# Estimates from a network trained on simulations for known or invented materials (not calculations)

Calculations on the monoclinic Nb2Se3(10-1)/rhombohedral CuGaO2(01-12) interface with ML-r²SCAN+rVV10 (remark: this method failed a lab check) yield an ideal work of separation of 0.5 J/m^2.

Calculations on the cubic YZn(100)/SiO2(001) [I-42d] interface with ML-r²SCAN+rVV10 (remark: this method failed a lab check) yield an ideal work of separation of 2.8 J/m^2.

Calculations on I41/amd ScPO4(100) on P42/mnm SnO2(100) with ML-r²SCAN+rVV10 (remark: this method failed a lab check) yield an ideal work of separation of 1.2 J/m^2.

Calculations on the cubic PbTe(110)/tetragonal Cu2ZnGeS4(110) interface with ML-r²SCAN+rVV10 (remark: this method failed a lab check) yield an ideal work of separation of 0.5 J/m^2.

With ML-r²SCAN+rVV10, we obtain for the cubic Ta3Al2C(100)/V2InC(0001) [P6_3/mmc] interface, coincidence cell 2 (remark: this method failed a lab check) an ideal work of separation of 4.6 J/m^2.

With ML-r²SCAN+rVV10, we obtain for the cubic RuSi(110)/monoclinic Pb2O3(100) interface (remark: this method failed a lab check) an ideal work of separation of 2.3 J/m^2.

Calculations on the bcc K(110)/hexagonal Nd2O3(0001) interface with ML-r²SCAN+rVV10 (remark: this method failed a lab check) yield an ideal work of separation of 0.3 J/m^2.

Calculations on Fm-3m NiSi2(110) on P-3m1 HfSe2(0001) with ML-r²SCAN+rVV10 (remark: this method failed a lab check) yield an ideal work of separation of 0.3 J/m^2.

With ML-r²SCAN+rVV10, we obtain for the orthorhombic V6Si5(010)/orthorhombic FeAl6(100) interface (remark: this method failed a lab check) an ideal work of separation of 3.2 J/m^2.

With ML-r²SCAN+rVV10, we obtain for the tetragonal TaAs(001)/cubic LaMg(100) interface, coincidence cell 2 (remark: this method failed a lab check) an ideal work of separation of 3.0 J/m^2.

With ML-r²SCAN+rVV10, we obtain for the L12 ThRh3(111)/hexagonal WC(10-10) interface, coincidence cell 2 (remark: this method failed a lab check) an ideal work of separation of 4.5 J/m^2.

Calculations on P-3m1 SrZn2As2(0001) on I-42d MgSiAs2(100) with ML-r²SCAN+rVV10 (remark: this method failed a lab check) yield an ideal work of separation of 0.9 J/m^2.

Calculations on the bcc Li(110)/orthorhombic SiSe2(010) interface with ML-r²SCAN+rVV10 (remark: this method failed a lab check) yield an ideal work of separation of 1.0 J/m^2.

With ML-r²SCAN+rVV10, we obtain for P4/nmm SnO(001) on Cmc21 Bi2SiO5(110) (remark: this method failed a lab check) an ideal work of separation of 0.3 J/m^2.

With ML-r²SCAN+rVV10, we obtain for the bcc Mo(110)/cubic Bi4Si3O12(110) interface (remark: this method failed a lab check) an ideal work of separation of 2.0 J/m^2.

With ML-r²SCAN+rVV10, we obtain for the hexagonal Mg(0001)/rhombohedral Ga7Te10(01-12) interface (remark: this method failed a lab check) an ideal work of separation of 0.9 J/m^2.